ML-PBEsol with spin–orbit coupling predicts that Au3SiBi in Imma has a resistivity at 300 K of 32.3 μΩ cm.
ML-PBEsol with spin–orbit coupling gives Sc4Pd8Rh2W7 in C2/m a resistivity at 300 K of 50 μΩ cm.
ML-r2SCAN gives Zr2Al3In3N8 in Cmmm a resistivity at 300 K of 42.1 μΩ cm.
ML-r2SCAN predicts that Hf3CN in R3m has a resistivity at 300 K of 36.8 μΩ cm.
ML-r2SCAN predicts that Zr3Nb3InN2 in P-6m2 has a resistivity at 300 K of 53 μΩ cm.
ML-r2SCAN gives NaCuRh4 in P4/mmm a resistivity at 300 K of 19.1 μΩ cm.
ML-PBEsol predicts that OP2 in P6/mmm has a resistivity at 300 K of 18.2 μΩ cm.
ML-r2SCAN predicts that Al2Zn5GaFe2Ni2 in Cmmm has a resistivity at 300 K of 26.6 μΩ cm.